Machine-learning estimates, not calculations

Within ML-estimated HSE06, Co<sub>i</sub>–C<sub>O</sub> in orthorhombic HfO<sub>2</sub> in Pca2<sub>1</sub> (remark: shallow levels aren't counted) is found to have a (5+/3+) level's depth below the conduction band minimum of 3.56 eV.